ML estimates for possibly hypothetical materials (not calculations)

[ML-r2SCAN+rVV10] ICl5 (P21/c): ΔEf = -0.34 eV/atom
[an ML model of the study of a defect (r2SCAN, against HSE06's band edges)] PdSe (P42/mbc), interstitial Ag (remark: further charges may be stable): defect formation energy at mid-gap under the most favorable growth conditions = 0.55 eV
[ML-r2SCAN with HSE06 band edges] Sr3MgNb2O9 (P-3m1, trigonal), La_Sr, in the growth that favours it most (remark: further charges may be stable): formation energy with the Fermi level at midgap = -1.59 eV
[ML-r2SCAN with HSE06's shift] amorphous Ge25Te46Se29 (remark: a learned potential made the glass; this method failed a lab check): estimated Tauc band gap = 0.87 eV
[an ML model of a learned potential] amorphous Sb21Te75S4: mass per unit volume = 5.95 g/cm3
[ML-r2SCAN+rVV10 with HSE06 band edges] Tl(0001) on BP(110) (zinc blende structure): ΦBn = 1.23 eV
[ML-r²SCAN] amorphous W52B26N22 (remark: a learned potential made the glass): formation energy per atom (E_form) = -0.01 eV/atom
[ML-r2SCAN+rVV10] Mg(0001)/NbP(103) interface (remark: this method failed a lab check): interface separation energy = 1.84 J m⁻²
[ML-HSE06] RbC2N7O6(100) surface (P-1, triclinic), from the bulk band edges: ionization energy = 8.34 eV
[ML-r²SCAN] Y4MgPd15Au2 (Immm) (remark: without LO-TO splitting): highest-frequency Γ mode without LO–TO splitting = 247 cm^-1
[ML-r2SCAN+rVV10 with HSE06 band edges] Sr3TeSe2 (Cc, monoclinic), Te_Sr, in the growth that favours it most (remark: further charges may be stable): formation energy with the Fermi level at midgap = 2.01 eV
[ML-r2SCAN+rVV10 with HSE06 band edges] InSe (P63/mmc), Pd on Se's site (remark: further charges may be stable): (0/-) CTL above the VBM = 0.79 eV
[ML-r²SCAN] Gd(CN2)F (P-4m2, tetragonal): effective mass of a hole (m*h) = 1.31 m0
[ML-r2SCAN with HSE06's shift] amorphous Se52Sb11S26Te11 (remark: a learned potential made the glass; this method failed a lab check): estimated Tauc band gap = 1.18 eV
[an ML model of the study of adsorption in HSE06+D4 (starting from r2SCAN's structures)] SnMo2O7(221) surface (Cmmm, orthorhombic): adsorption energy of hydrogen from HSE06 with the D4 dispersion correction = -0.95 eV
[ML-r2SCAN with hybrid band edges] a-Zr0.6Sr0.4O1.6/GaN (remark: a learned potential made the glass; this method failed a lab check): conduction-band offset ΔEc (Zr0.6Sr0.4O1.6 relative to GaN) = 1.77 eV